{"formula": "Cu2PtRuO5", "sg": "P4/mmm", "xc": "ML-r²SCAN", "magnetisation [T]": 0.006}
{"formula": "Y2Ni14SbAsN7", "sg": "P3m1", "xc": "ML-r²SCAN+rVV10", "states at Fermi level [per eV per atom]": 0.476}
{"formula": "MnPd4Pt", "sg": "C2/m", "xc": "ML-r²SCAN", "mean interband ε2 from 800 to 2500 nm": 54.9}
{"formula": "LaGaCu2Zn", "sg": "P4/mmm", "xc": "ML-r²SCAN", "interband ε2 (0.5 eV)": 73}
{"formula": "CoAg2Al8", "sg": "C2/m", "xc": "ML-r²SCAN", "reflectance (dip in reflectance) [%]": 64.8}
{"formula": "KRbLi2H4Se4", "sg": "I4/m", "xc": "ML-r²SCAN+SOC", "conduction spin splitting [meV]": 0.0}
{"formula": "Cu3Sn(100)/CuAl2(110)", "xc": "ML-r²SCAN+rVV10", "contact potential [eV]": 0.21}
{"formula": "Li11CaMnAl2H24", "sg": "I-4", "xc": "ML-r²SCAN", "volume [Å³ per atom]": 8.77}